Ta4Ge12Ir3Rh9 [Pm]; ML-r2SCAN; interband ε2 (3 eV) 17
Pnma MoO3(100)/I4_1/amd Mg2NF(001) interface; ML-r²SCAN+rVV10; interface dipole 2.6 eV
Pd3Pb5Te [I4mm]; ML-PBEsol; net magnetic moment 0.00 μB per atom
Sc5Sn3 [P6_3/mcm]; ML-r²SCAN+rVV10; cohesive energy 4.7 eV/atom
Co2TaTe2 [Pbam]; ML-r²SCAN+rVV10; absorption of a small sphere in water (400 to 700 nm) 11 μm²/μm³
TaTe [P-6m2]; ML-r2SCAN; interband ε2 (1 eV) 12
InTa3O9 [P2_1], (001) surface, from the bulk band edges; ML-r2SCAN; electron affinity 4.2 eV
SrCa3Be12O16 [P1]; ML-r2SCAN; net magnetic moment 0.00 μB per atom